Estimates for ideal, clean interfaces

## YAg(100) on RbTbS2(10-14)
ML-estimated r2SCAN+rVV10 results
remark: this method failed a lab check: work of separation
ideal work of separation (W_sep): 1.4 J/m²

## TiO2(100) [P4_2/mnm] on LaYO3(100)
ML-estimated r2SCAN+rVV10 results
ideal work of separation (W_sep): 1.3 J/m²

## fcc Co(110) on Cu2SnTe3(101)
ML-estimated r2SCAN+rVV10 results
ideal work of separation (W_sep): 2.2 J/m²

## Ta2Si(101) on Ti3AlC2(0001)
ML-estimated r2SCAN+rVV10 results
ideal work of separation (W_sep): 4 J/m²

## Au(100) on Li2CN2(100)
ML-estimated r2SCAN+rVV10 results
remark: this method failed a lab check: work of separation
ideal work of separation (W_sep): 0.6 J/m²

## YPt3(100) on CaWO4(001)
ML-estimated r2SCAN+rVV10 results
remark: this method failed a lab check: work of separation
ideal work of separation (W_sep): 1.1 J/m²

## TaRu(110) on SnTe(100)
ML-estimated r2SCAN+rVV10 results
remark: this method failed a lab check: work of separation
ideal work of separation (W_sep): 2.3 J/m²

## fcc Co(111) on Sc2Se3(001)
ML-estimated r2SCAN+rVV10 results
remark: this method failed a lab check: work of separation
ideal work of separation (W_sep): 1.4 J/m²